Estimated by a model fitted to DFT

[ML-r²SCAN+rVV10] rhombohedral RbNdS2(10-14) on a cubic BaZrO3(110) substrate: work of separation = 0.8 J/m²
[ML-r²SCAN+rVV10] 1T'-MoTe2(001) on an orthorhombic BaAg2(121) substrate: work of separation = 1 J/m²
[ML-r²SCAN+rVV10] Sc(0001)/OsO2(110) (remark: this method has passed no lab check, and failed one on pairs that react): work of separation = 5.6 J/m²
[ML-r²SCAN+rVV10] cubic PbS(110) on an orthorhombic GeSe(100) substrate: work of separation = 0.4 J/m²
[ML-r²SCAN+rVV10] Fm-3m RbI(110) on Pnma GeS(001): work of separation = 0.3 J/m²
[ML-r²SCAN+rVV10] Fm-3m RbF(100) on Pnnm FeAs2(001): work of separation = 0.5 J/m²
[ML-r²SCAN+rVV10] WC-type MoP(10-11) on a hexagonal YCu5(10-10) substrate: work of separation = 3.3 J/m²
[ML-r²SCAN+rVV10] P6322 Ni3N(0001) on I4/mmm Gd2BiO2(101): work of separation = 1.9 J/m²
[ML-r²SCAN+rVV10] R-3m MgAl2Se4(0001) on F-43m GaP(111)B: work of separation = 0.3 J/m²
[ML-r²SCAN+rVV10] tetragonal Zr3GeO8(101) on an orthorhombic CaSO4(001) substrate: work of separation = 1.2 J/m²
[ML-r²SCAN+rVV10] B2 TbMg(110) on a cubic SnTe(110) substrate (remark: this method failed a lab check: work of separation): work of separation = 1.8 J/m²
[ML-r²SCAN+rVV10] monoclinic Hf2Te(100) on a cubic Li2Se(111) substrate (remark: this method failed a lab check: work of separation): work of separation = 0.6 J/m²
[ML-r²SCAN+rVV10] orthorhombic VB(010) on a bcc Nb(110) substrate: work of separation = 5.3 J/m²
[ML-r²SCAN+rVV10] Cmcm ZrSi2(021) on Pm-3m HfRu(111): work of separation = 4.6 J/m²
[ML-r²SCAN+rVV10] I4/mmm In(001) on R-3m Bi(0001): work of separation = 0.5 J/m²
[ML-r²SCAN+rVV10] orthorhombic FeAl3Si2(110) on a rhombohedral KLaTe2(0001) substrate (remark: this method failed a lab check: work of separation): work of separation = 0.3 J/m²